Surrogate-model predictions

1. hexagonal HfB2(0001)/orthorhombic ScGe(111) interface: surrogate r²SCAN+rVV10 ideal work of separation 3.62 J/m^2